Estimates for ideal, clean interfaces

{"formula": "Fm-3m LuS(100) on I4/mmm La2BiO2(101)", "xc": "ML-estimated r2SCAN+rVV10", "work of interfacial separation [J/m^2]": 1.49}